None of the values below was calculated or measured; each is a machine-learned estimate of what the named method would yield. Some random noise has been added.

The ML-estimated r2SCAN number for the segregation energy (minimum dopant energy over interface sites minus its energy within the semiconductor) of Cr at an interstitial site at the buried interface of amorphous Al0.6Nd0.4O1.5-covered Si(001) (remark: an idealized interface; a learned potential made the glass) is 0.52 eV.
The predicted segregation energy (minimum dopant energy over interface sites minus its energy within the semiconductor) for amorphous Si0.9Ge0.1O2 on Si(001) with Zn on a host lattice site at the interface (remark: an idealized interface; a learned potential made the glass), using ML-estimated r2SCAN, is -1.5 eV.
If ML-estimated HSE06 is used for a complex of one vacancy and two Be and two As on adjoining lattice sites in Ge, the resulting total neutral-cluster binding energy is 4.5 eV.
Using ML-estimated r2SCAN+rVV10, we find that the relaxed separation work (lower of the values for leaving the impurity on the film or on the substrate) for an overlayer of Sn(100) on Mo2B(101) (CuAl2 structure) with 0.67 ML of S at the buried interface (remark: this method has passed no lab check, and failed one on pairs that react) is 0.69 J/m2.
The short answer is that the ML-estimated r2SCAN segregation energy per atom (most stable interface position minus a position inside the semiconductor) for the Sn_Ge substitutional defect at the HfSi2/Ge(110) interface (remark: an idealized interface) is -0.3 eV.
Modelling Nb on the Mo sublattice and one W atom in an interstitial position on neighbouring sites in bulk 2H-MoS2 with ML-estimated HSE06, one finds that the binding energy (energy released when two neutral defects form a neutral pair) is 1.2 eV.
At the ML-estimated r2SCAN level, the work of separation after relaxation for an overlayer of Ag(111) on SiO2(111) (α-cristobalite structure) with 2.9 B atoms per square nanometre at the buried interface (remark: not checked against measurements) is 0.5 J/m².
Estimated relaxed work of adhesion for Pb(001) bonded to TiO2-ended cubic perovskite-type SrTiO3(001) with 8.2e14 atoms/cm² of Al in between (remark: this method failed a lab check: a work of adhesion's change between two substrates) (ML-estimated r2SCAN+rVV10): 1.3 J/m2.
The ML-estimated r2SCAN+rVV10 result for the interfacial work of separation (both surfaces relaxed, impurity retained by the one that binds it more strongly) of the CuAu(101)/tetragonal zirconia-type HfO2(101) stack with 8.9 F atoms per square nanometre between the layers (remark: this method failed a lab check: a work of adhesion's change between two substrates) is 1.4 J/m2.
For a vacancy left by a missing S atom next to interstitial Sc in WS2 (P63/mmc), the pair binding energy (neutral charge states, negative if unbound) expected from ML-estimated HSE06 is about 2.0 eV.
Modelling the nearest-neighbour pair of one In atom in place of a host Ga atom and P at a site normally held by O in Ga2O3 (C2/m) with ML-estimated HSE06, one finds that the defect-pair binding energy (all species neutral, positive for attraction) is -0.8 eV.
For reference, the ML-estimated HSE06 binding energy (drop in energy from two distant neutral defects to one neutral pair) for C at an interstitial site immediately neighbouring the N interstitial in zinc-blende GaSb is 3.0 eV.
If ML-estimated HSE06 is used for the Pt_i defect as a nearest neighbour of the Co-on-Ti substitution in rutile TiO2, the resulting binding energy (energy released when two neutral defects form a neutral pair) is about 3.4 eV.
For the first-neighbour pair formed by W on a host lattice site and Pt at a site normally held by Si in silicon (remark: all defects neutral), the pairwise binding energy expected from ML-estimated HSE06 is 0.7 eV.
ML-estimated r2SCAN | corundum-type In2O3(01-12) coated with Cu(111), with Cl at 2.4 atoms per nm² at the boundary (remark: not checked against measurements) | relaxed work of adhesion | about 0.4 J/m²
Using ML-estimated HSE06, we find that the neutral-pair binding energy for an interstitial Cr atom directly beside the Ag_Ge substitutional defect in SiGe, ordered as zinc blende (the real alloy is random) is 1.60 eV.
